{"formula": "Hf12Nb2Ni27Pd4N3", "sg": "Cm", "xc": "ML-r2SCAN", "bulk elastic modulus [GPa]": 204}
{"formula": "GaAs/In0.875Ga0.125As0.6875P0.3125, (001) orientation, at the in-plane lattice constant of GaAs", "xc": "ML-HSE06+SOC", "remark": "this method failed a lab check", "valence-band edge of GaAs above that of In0.875Ga0.125As0.6875P0.3125 [eV]": -0.14}